Estimates, from a fitted model

# ML-estimated elastic constant c11 [GPa]; ML-estimated Debye temperature [K]; ML-estimated highest zone-centre phonon frequency [THz]
intermetallic Co2.75Mo10.25 383 400 8.6
cerium carbide CeC 146 290 20
GeC 399 740 23
MgBrF 99 310 14
intermetallic Cu0.93Au0.07 181 320 7.5
intermetallic Ag0.96Mg0.04 124 230 5.8
CrCoBa 69 170 9.1
C2S3I2 16.0 140 46